Output of a DFT surrogate for materials that may not exist (not simulated directly)

ML-r2SCAN predicts that Cd₃SiGe₂As₂P₄ in I-42d has an α_V/3 at room temperature of 6 ×10⁻⁶ K⁻¹.
an ML model of a learned potential predicts that a-GeAsSbS (atomic ratio Ge:As:Sb:S = 7:62:27:4) has a density of 5.2 g/cm³.
ML-DD-RSH-CAM predicts that N on O's site in Ba7Zr(BO3)6 in R-3 (remark: further charges may be stable) has a (0/+) charge transition level above the VBM of 2.0 eV.
ML-r2SCAN gives the (001) face of rubidium gallium fluoride (Rb₂Ga₃F₉) in C2/m an ionisation energy of 6.1 eV.
an ML model of a dielectric-dependent hybrid + SOC predicts that LaLuO3/YLuO3 on SrSnO3(001) (remark: this method failed a lab check) has a conduction band offset (second layer relative to the first layer) of -0.3 eV.
ML-r2SCAN+rVV10 predicts that chalcopyrite CuAlTe₂(110)/body-centered cubic Mo(110) (remark: this method failed a lab check) has an interfacial work of separation of 2.3 J/m².
ML-r2SCAN gives the (001) face of LaY₂Mg₃Al₆ intermetallic in I4mm a workfunction of 3.4 eV.
ML-r2SCAN gives a neutral Hf vacancy defect in ordered Hf₀.₁₂₅Zr₀.₈₇₅N in Fm-3m (Hf-rich) a defect formation energy of 2.7 eV.
ML-HSE06 + SOC gives CdS0.8125Se0.1875/In0.375Ga0.625As on GaP(001) (remark: this method failed a lab check) a conduction band offset (second layer relative to the first layer) of 0.4 eV.
ML-r2SCAN predicts that AgAsH2Se4 in P1 has an effective mass of holes of 1.4 mₑ.
ML-r2SCAN gives a NbAl₃/InGaAs₂(001) Schottky junction an interface energy of 1.1 J/m².
ML-r2SCAN gives potassium lanthanum sulfide (KLaS₂) in R-3m an ε_elec from r2SCAN of 4.4.